Calculated results with some random noise added

Compound  Symmetry  System  Theory  Remark  Result
wurtzite AlN  -  complex of substitutional calcium on the aluminum sublattice and germanium in place of one aluminum atom  approximate HSE06  -  binding energy for Ca_Al(0) + Ge_Al(+1) → Ca_Al–Ge_Al(+1) 0.04 eV
4H-SiC  P63mc  nearest-neighbor pair of a V_Si vacancy and Mg substituting for Si  approximate HSE06  Mg_Si–v_Si(-2) can rearrange into a lower defect; Mg_Si–v_Si(-3) can rearrange into a lower defect; Mg_Si–v_Si can rearrange into a lower defect  ε(-2/-3) referenced to the valence band edge 2.05 eV
alpha-quartz SiO2  P3221  1NN complex of an interstitial H atom with Hf substituting for Si  approximate HSE06  -  neutral-state association energy 0.98 eV
monoclinic ZrO2  P21/c  Cl_O-Si_Zr pair  approximate HSE06  -  binding energy (positive if they attract) (Cl_O(+1) + Si_Zr(0) → Cl_O–Si_Zr(+1)) 1.62 eV
zinc-blende GaAs  -  Be_Ga substitutional defect as a nearest neighbour of a single Ga vacancy  approximate HSE06  Be_Ga–v_Ga(0) can rearrange into a lower defect; the host may rearrange around Be_Ga–v_Ga(0); Be_Ga–v_Ga can rearrange into a lower defect; v_Ga can rearrange into a lower defect  charge-neutral pair binding energy 0.24 eV
rock-salt MgO  -  vacancy of Mg next to interstitial H  approximate HSE06  -  (-1/-3) level measured from the valence band maximum 6.23 eV
monoclinic HfO2  -  first-neighbour pair formed by the Hf monovacancy and the S-on-O substitution  approximate HSE06  S_O–v_Hf can rearrange into a lower defect  transition level for -2/-4 relative to the VBM 3.73 eV
GaN  P63mc  P_N bound to a nearest-neighbour N vacancy in the +1 charge state, wurtzite  approximate HSE06  -  diffusion barrier (in all three dimensions) 4.32 eV
YF3  Pnma  interstitial Ta diffusion, orthorhombic, charge +2, unpaired electrons: 1  approximate r2SCAN  -  migration barrier (along [0 1 0]) 1.78 eV
alpha-Al2O3  R-3c  Ca_Al-Zn_Al pair  approximate HSE06  -  E_B (neutral) 0.83 eV
La2O3  -  Fe interstitial in charge state +3, hexagonal, unpaired electrons: 5  approximate HSE06  The lowest form's or the saddle's largest moves, in the smaller cell and then in HSE06, add up to over 0.8 Å, so HSE06's value is less sure  hopping barrier for long-range diffusion (within the (0 0 1) plane) 0.64 eV
crystalline InGaZnO4, with Ga and Zn ordered in rows  -  nearest-neighbor pair of substitutional Sn on the In sublattice and Li on the Zn site  approximate HSE06  -  fixed-charge binding energy for Li_Zn(+1) + Sn_In(+1) → Li_Zn–Sn_In(+2) -0.02 eV
HfZrO4  Pc  C occupying one O site in the first coordination shell of substitutional La on the Hf site, an ordered alloy  approximate HSE06  -  -1/-3 thermodynamic level (from VBM) 4.01 eV
cubic Y2O3  Ia-3  nearest-neighbor pair of substitutional germanium on the yttrium sublattice and calcium at an yttrium site  approximate HSE06  some electrons of Ca_Y–Ge_Y(-3) may be the host's own; some electrons of Ca_Y–Ge_Y(-4) may be the host's own  ε(-3/-4) above the valence band maximum 5.36 eV
YOF  -  interstitial Ru atoms, q = +1, rhombohedral, unpaired electrons: 1  approximate HSE06  The lowest form's or the saddle's largest moves, in the smaller cell and then in HSE06, add up to over 0.8 Å, so HSE06's value is less sure  migration barrier (within the (0 0 1) plane) 2.92 eV
beta-Ga2O3  C2/m  Be on Ga's site next to Hf on Ga's site  approximate HSE06  -  binding energy for E_F pinned at the host's own trapped hole's level -0.3 eV